Within ML-r2SCAN+rVV10, HgSO4 [Cc] is found to have a shear modulus of 18.2 GPa.

Within ML-r2SCAN, TiMnZn3Tc3 [R-3] is found to have a predicted band gap of 0.00 eV.

the V5Si3/H-terminated diamond(100) interface was studied in ML-r2SCAN with HSE06 band edges (remark: this method failed a lab check), where its electron barrier equals 4.91 eV.

Li2LaYHfMoO9 [P-1] was studied in ML-r2SCAN, where its hole mass equals 4.1 m_e.

A Ni-for-Ge substitution in Sr3GeO5 [P4/ncc] (at the chemical potential limit most favorable to the defect) was studied in ML-r2SCAN with HSE06 band edges (remark: further charges may be stable), where its formation energy with Fermi level in mid gap equals -0.16 eV.

ML ZrS3/Al(111) was studied in ML-r2SCAN+rVV10, where its unrelaxed work of separation equals 0.42 J/m².

Within ML-r2SCAN+rVV10, a Hf(0001) coating on rhombohedral perovskite-type LaAlO3(11−20) (remark: this method failed a lab check) is found to have a work of separation of 2.14 J/m².

MgSnO2(OH)2 [Pm] was studied in ML-HSE06, where its predicted band gap equals 4.50 eV.